Estimates for ideal, clean interfaces

| compound | functional | remark | work of separation per unit area [J/m2] |
|---|---|---|---|
| In(001) [I4/mmm] deposited on Bi2O2Te(101) [I4/mmm] | ML-r²SCAN+rVV10 | this method failed a lab check: work of separation | 0.66 |